ML-r²SCAN gives La<sub>3</sub>PdGa<sub>2</sub> (P4/mmm, #123) an imaginary part of the dielectric constant at a wavelength of 633 nm of 22.2.
ML-r²SCAN gives AcRhAsO (P4/nmm, #129) an imaginary part of the dielectric constant at a wavelength of 633 nm of 7.0.
ML-r²SCAN predicts that NiPdSb (Pnma) has an imaginary part of the dielectric constant at a wavelength of 633 nm of 15.3.
ML-r²SCAN gives LaZn2Mg6 (P4/mmm) an imaginary part of the dielectric constant at a wavelength of 633 nm of 23.9.
ML-r²SCAN gives Ag<sub>15</sub>Pd<sub>4</sub>As (P4/mmm, #123) an imaginary part of the dielectric constant at a wavelength of 633 nm of 10.8.
ML-r²SCAN gives Y<sub>2</sub>MgRh<sub>4</sub>Sn<sub>3</sub> (P-4m2, #115) an imaginary part of the dielectric constant at a wavelength of 633 nm of 16.4.
ML-r²SCAN predicts that CaGe<sub>2</sub>Ga<sub>4</sub> (Immm, #71) has an imaginary part of the dielectric constant at a wavelength of 633 nm of 33.9.
ML-r²SCAN predicts that Sr2Zr5O3 (Ibam) has an imaginary part of the dielectric constant at a wavelength of 633 nm of 13.8.